Estimated by a model fitted to DFT

surrogate r²SCAN+rVV10 run on Ta(100)/LiNbO3(11-20) interface (remark: this method failed a lab check: work of separation) finished: work of separation per unit area = 2.63 J m⁻²
surrogate r²SCAN+rVV10 run on Zr(10-10)/CuSe2(010) interface finished: work of separation per unit area = 4.47 J m⁻²
surrogate r²SCAN+rVV10 run on Ni3Si(110)/Ge(110) interface (remark: this method failed a lab check: work of separation) finished: work of separation per unit area = 3.59 J m⁻²
surrogate r²SCAN+rVV10 run on KLuS2(10-11)/NaInS2(10-14) interface finished: work of separation per unit area = 0.43 J m⁻²
surrogate r²SCAN+rVV10 run on AlO2H(100)/tetragonal PbTiO3(210) interface finished: work of separation per unit area = 0.76 J m⁻²
surrogate r²SCAN+rVV10 run on ScAlN2(010) [wurtzite (10-10)]/SnF4(001) interface finished: work of separation per unit area = 1.22 J m⁻²
surrogate r²SCAN+rVV10 run on TmIn3(111)/TiW(111) [bcc (111)] interface finished: work of separation per unit area = 3.03 J m⁻²
surrogate r²SCAN+rVV10 run on Pm-3m ZrRu(110) on P63mc CdSe(10-10) (remark: this method failed a lab check: work of separation) finished: work of separation per unit area = 1.77 J m⁻²